{"formula": "Li2MgIrS4", "sg": "I-42m", "xc": "ML-r2SCAN meta-GGA", "enthalpy of formation [eV atom⁻¹]": -0.98}
{"formula": "Gd2In5O9", "sg": "Cmc21", "xc": "ML-r2SCAN meta-GGA", "enthalpy of formation [eV atom⁻¹]": -2.25}
{"formula": "tripotassium phosphate", "sg": "P213", "xc": "ML-r2SCAN+U", "enthalpy of formation [eV atom⁻¹]": -2.41}
{"formula": "Ta4VIn3", "sg": "P4mm", "xc": "ML-r2SCAN meta-GGA", "enthalpy of formation [eV atom⁻¹]": 0.03}
{"formula": "Fe5Ni3Sn3IrPd6", "sg": "I4/mmm", "xc": "ML-r2SCAN meta-GGA", "enthalpy of formation [eV atom⁻¹]": -0.19}
{"formula": "Hg3Se2", "sg": "P-3m1", "xc": "ML-r2SCAN+rVV10", "enthalpy of formation [eV atom⁻¹]": -0.14}
{"formula": "Au4Si5As6Po", "sg": "F-43m", "xc": "ML-r2SCAN meta-GGA", "enthalpy of formation [eV atom⁻¹]": -0.02}
{"formula": "Ti6IrAs2", "sg": "P-62m", "xc": "ML-r2SCAN+rVV10", "enthalpy of formation [eV atom⁻¹]": -0.86}